Learned estimates of DFT results for possibly hypothetical materials (not first-principles results)

ML-r2SCAN+rVV10 gives GaMnRu2 (001) [I4/mmm, tetragonal] a vacuum work function of 4.36 eV.

ML-r²SCAN predicts that the (001) surface of Sc3Au4Zn2 [C2/m] has a vacuum work function of 4.00 eV.

ML-r²SCAN gives GeIr3Y2 (01-12) [R-3m, rhombohedral] a vacuum work function of 3.80 eV.

ML-r²SCAN predicts that GaMn2Nb (001) [P4/mmm, tetragonal] has a vacuum work function of 4.12 eV.

ML-r2SCAN+rVV10 gives Mo3Pd (0001) [P63/mmc, hexagonal] a vacuum work function of 4.77 eV.

ML-DFT-LDA predicts that Mg2Y13 (111) [C2/m, monoclinic] has a vacuum work function of 3.28 eV.

ML-r²SCAN predicts that Fe3Pt7 (112) [P4/mmm, tetragonal] has a vacuum work function of 5.03 eV.

ML-r²SCAN gives N2Nb2Zr (01-18) [R-3m, rhombohedral] a vacuum work function of 3.04 eV.

ML-r²SCAN gives AlAu3Li (021) [Cmcm, orthorhombic] a vacuum work function of 4.18 eV.

ML-r²SCAN predicts that AsPt3 (100) [I-4, tetragonal] has a vacuum work function of 5.14 eV.

ML-r²SCAN gives AgSiY (101) [Pnma, orthorhombic] a vacuum work function of 3.09 eV.

ML-r²SCAN gives Ga3O3Sc (111) [C2/m, monoclinic] a vacuum work function of 3.85 eV.